NaCaPmF₆ (P4̄2m) was studied in ML-DFT-r2SCAN, where its E_coh per atom equals 5.41 eV/atom.
Ca3Ru4Sb4 (Immm) was studied in ML-r²SCAN+rVV10, where its E_coh per atom equals 4.50 eV/atom.